Mg2Cu on BP(110) / ML-r2SCAN with HSE06 band edges (remark: this method failed a lab check) / electron barrier 1.40 eV
V6Zn3O11 in P-3m1 / ML-DFT-r2SCAN / mean linear thermal expansion at 300 K 5.9 ppm/K
GaRbS2 in C2/c / ML-DFT-r2SCAN / static dielectric constant 7.6
amorphous SiO2/HfO2 with an oxide layer of 75% Zr and 25% P / ML-DFT-r2SCAN (remark: a learned potential made the glass; this method failed a lab check; the HfO2 is largely crystalline) / threshold shift -0.179 V